# Output of a DFT surrogate for known or invented materials

B-Si-Zr-O-N glass (cation ratio B:Si:Zr = 47:39:14, N/(N+O) = 0.24) was studied in ML-r2SCAN+rVV10 (remark: a learned potential made the glass), where its material density equals 2.67 g/cc.
Ba–Te–S glass (16 at.% Ba, 39 at.% Te and 45 at.% S) was studied in ML-r2SCAN+rVV10 (remark: a learned potential made the glass), where its material density equals 4.62 g/cc.
Within ML-r2SCAN+rVV10, Si₀.₅₆Mg₀.₃₉B₀.₀₅Ox glass (remark: a learned potential made the glass) is found to have a material density of 2.61 g/cc.
Within ML-r2SCAN+rVV10, Hf₀.₅Ti₀.₃₄Y₀.₁₆Ox glass (remark: a learned potential made the glass) is found to have a material density of 7.05 g/cc.
Within ML-r2SCAN+rVV10, P₀.₅₇Si₀.₂₁Nb₀.₁₃Pb₀.₀₉Ox glass (remark: a learned potential made the glass) is found to have a material density of 3.26 g/cc.
Within ML-r2SCAN+rVV10, As–Te–S glass (10 at.% As, 16 at.% Te and 74 at.% S) (remark: a learned potential made the glass) is found to have a material density of 3.04 g/cc.
Within ML-r2SCAN+rVV10, amorphous As31La14Se34Te21 (remark: a learned potential made the glass) is found to have a material density of 5.17 g/cc.
amorphous Si82W18 oxide was studied in ML-r2SCAN+rVV10 (remark: a learned potential made the glass), where its material density equals 3.02 g/cc.
W₀.₆₈La₀.₃₂Ox glass was studied in ML-r2SCAN+rVV10 (remark: a learned potential made the glass), where its material density equals 6.03 g/cc.
Within ML-r2SCAN+rVV10, Te₀.₃₆Bi₀.₃₃Al₀.₁₈Ga₀.₁₃Ox glass (remark: a learned potential made the glass) is found to have a material density of 6.25 g/cc.
Within ML-r2SCAN+rVV10, As–Se–S glass (36 at.% As, 28 at.% Se and 36 at.% S) (remark: a learned potential made the glass) is found to have a material density of 3.64 g/cc.
Within ML-r2SCAN+rVV10, amorphous Si51Al31Sn18 oxide (remark: a learned potential made the glass) is found to have a material density of 3.23 g/cc.
Within ML-DFT-r2SCAN, amorphous Fe45Co39B16 (remark: a learned potential made the glass) is found to have a material density of 7.88 g/cc.
Within ML-r2SCAN+rVV10, Si–Te–Se glass (9 at.% Si, 71 at.% Te and 20 at.% Se) (remark: a learned potential made the glass) is found to have a material density of 5.14 g/cc.
Within ML-r2SCAN+rVV10, amorphous Te63In28Ge9 oxide (remark: a learned potential made the glass) is found to have a material density of 5.67 g/cc.
Nb₀.₄₂Ga₀.₃₅Si₀.₂₃Ox glass was studied in ML-r2SCAN+rVV10 (remark: a learned potential made the glass), where its material density equals 3.92 g/cc.